Values estimated by a neural network for known or invented materials.

Q: What does ML-r²SCAN+rVV10 give for Bi11Zn (P3m1)?
A: The rigidity modulus is 13.0 GPa.

Q: What does ML-r2SCAN give for Na2Ti2S5 (Cmcm)?
A: The conduction-band effective mass is 1.33 m0.

Q: What does ML-r2SCAN give for TeGeF6 (P2_1/c)?
A: The valence-band hole effective mass is 4.3 m0.

Task: estimate the ML-r2SCAN result for NbGa2MoPt2 (F-43m).
Answer: orientation-averaged linear expansion coefficient α(300 K) 6.9 ×10⁻⁶ K⁻¹

Task: estimate the ML-HSE06 result for In_Si in β-triboron silicide (remark: further charges may be stable).
Answer: E(0/1+) - E_VBM 0.58 eV

Task: estimate the ML-r²SCAN+rVV10 result for a Cd5MgCs4Te8(010) slab (I222).
Answer: surface energy per unit area 0.31 J/m²

Task: estimate the ML-HSE06 result for GeAs2S5 (P21/c).
Answer: predicted electronic band gap 2.84 eV

Q: What does ML-PBEsol+U give for Tl2Ta2AcRb3O11 (P4/mmm)?
A: The static k value is 43.6.